Crystal	Space group	System	Theory	Vacuum work function [eV]
ScReMn	P-62m	(10-10) facet	ML-r²SCAN	3.4
Bi2Mo2C	P-3m1	(0001) facet	ML-r²SCAN	4.0
Hf7SrLiO16	P1	(1-14) facet	ML-r²SCAN	6.3
ZrMn2	R-3m	(11-20) surface	ML-GGA-PBEsol	4.2